Values estimated by a neural network for possibly hypothetical materials (not first-principles results):

[ML-r2SCAN] CsTlMoO4 (cesium thallium molybdenum oxide) (space group Cmcm, orthorhombic): hole effective mass = 1.76 m_0
[ML-HSE06] Yb3AlO6 (ytterbium aluminum oxide) (space group R-3, rhombohedral), Co_{Yb} center (remark: further charges may be stable): (0/−) thermodynamic transition level above the valence band edge = 2.10 eV
[ML-r2SCAN] amorphous Ge19As18Te46Se17 (remark: a learned potential made the glass): dielectric constant κ (static) = 18.5
[ML-r²SCAN+rVV10] amorphous Ni71Hf18Sr11 oxide (remark: a learned potential made the glass): E_form = -2.24 eV/atom
[ML-r²SCAN and r²SCAN+rVV10] SrLaAuSe3 (strontium lanthanum gold selenide) (space group Cmce, orthorhombic): static dielectric constant κ = 17.8
[ML-r²SCAN+rVV10] LiNb2In4Hg2Cl10 (space group P4/mmm, tetragonal): formation energy = -1.19 eV/atom
[ML-r²SCAN+rVV10] Be(0001) bonded to SnO2(100) (remark: this method failed a lab check): ideal work of separation (W_sep) = 2.86 J m⁻²
[ML-r2SCAN] Ag(SeO3)F (space group Pmma, orthorhombic): static dielectric constant κ = 7.2
[ML-r²SCAN+rVV10] amorphous Hf72Si25Se3 (remark: a learned potential made the glass): elastic modulus (E) = 131 GPa
[ML-r2SCAN] ordered K2Se0.5S0.5 (space group Ima2, orthorhombic), (1 1 0) slab: ionization potential (IP) = 3.09 eV
[ML-r2SCAN] Te3Se3 (space group R3, rhombohedral) (remark: without LO-TO splitting): highest Γ-point phonon frequency = 193 1/cm
[ML-r²SCAN+rVV10 with HSE06 band edges] tetragonal Sr2TiO4(110) grown on cubic Si(110): valence-band edge of the film above that of the substrate = -3.13 eV
[ML-r2SCAN] amorphous 61.1ZrO2·20.7WO3·14.5TiO2·3.6Lu2O3 (remark: a learned potential made the glass): dielectric constant κ (static) = 20.0
[ML-r²SCAN with hybrid band edges] amorphous Cd2Y2O5 on GaN (remark: a learned potential made the glass; this method failed a lab check): conduction band offset (insulator relative to the semiconductor) = -0.68 eV
[ML-r2SCAN] intermetallic Sc2ZnIn3 (space group P2_1/c, monoclinic): free-carrier plasma frequency = 3.36 eV
[ML-r2SCAN] ScMo2N4 (scandium molybdenum nitride) (space group Pnnm, orthorhombic): bulk modulus = 235 GPa
[an ML model of a learned potential] amorphous Ge9Si4Sb21Se66: density ρ = 4.55 g/cm³
[ML-r²SCAN with hybrid band edges] a-Ge0.8Tm0.2O1.9 in contact with SiGe3 (remark: a learned potential made the glass; this method failed a lab check; 4f levels left out): conduction band offset (insulator relative to the semiconductor) = 1.12 eV
[ML-r²SCAN+rVV10] RaAg2O2 (radium silver oxide) (space group I4_1/amd, tetragonal), neutral V_{O} center, O-rich: formation energy E_f = 2.97 eV
[ML-HSE06 with spin–orbit coupling] interface of Ge with Zn0.875Hg0.125S, (110) orientation, at the in-plane lattice constant of Ge (remark: this method failed a lab check): valence-band edge of the first layer above that of the second layer = 1.81 eV
[ML-r2SCAN] NbO contact on ZnSe(001): energy per unit interface area = -0.83 J m⁻²
[ML-HSE06] Na4NiPtC12 (sodium nickel platinum carbide) (space group P4/mmm, tetragonal) (remark: without LO-TO splitting): highest Γ-point phonon frequency = 2169 1/cm
[ML-r2SCAN] Zr (space group Im-3m), dilute Mn solute: enthalpy of solution from the pure element = 0.24 eV
[ML-r2SCAN] intermetallic Li5Mg2Co3Pd2 (space group Cm, monoclinic), (0 1 0) slab: E_surf = 0.96 J m⁻²